ZnPdF6 (12-32) on a rhombohedral GeTe (11-20) substrate by ML-r2SCAN+rVV10 with HSE06 band edges -> valence offset (film less substrate) -3.39 eV